compound	space group	functional	interband imaginary permittivity ε″ at 2 eV
Zn4In6Ag3Pd15	P63/mmc	ML-r2SCAN meta-GGA	13
rhombohedral As1 P3 S4 Y8	R-3m	ML-r2SCAN meta-GGA	0.8
tetragonal Ag1 Ba2 Fe1 N2 Rb1	P4/mmm	ML-r2SCAN meta-GGA	5.5
orthorhombic Ni5 Ru1 Zr6	Immm	ML-r2SCAN meta-GGA	14
monoclinic Ag1 Ni1 Ta4	C2/m	ML-r2SCAN meta-GGA	23
tetragonal Re3 Si5 Tm2	P4/mnc	ML-r²SCAN+rVV10	16
Si3IrAl2	P2/m	ML-r2SCAN meta-GGA	16
orthorhombic Ge1 Rh1 Zr2	Pmc2₁	ML-r2SCAN meta-GGA	22
monoclinic Ag7 Ba2 Zn2	C2/m	ML-r2SCAN meta-GGA	10
hexagonal Ca1 Ru2	P6₃/mmc	ML-r2SCAN meta-GGA	27
hexagonal Au1 Nb1 Se2	P6₃/mmc	ML-r2SCAN meta-GGA	9
tetragonal Cu8 Hg3 Ti8 Zr3	P4/nmm	ML-r2SCAN meta-GGA	23
tetragonal Al2 Cr1 Zn1	I-4m2	ML-r2SCAN meta-GGA	21
rhombohedral Au1 Li1 S1 Se1 Zr3	R-3m	ML-r2SCAN meta-GGA	17
tetragonal Co2 Li3 Mn4 Ni3	P4/nmm	ML-r2SCAN meta-GGA	16
cubic La1 Zr2	Fd-3m	ML-r2SCAN meta-GGA	26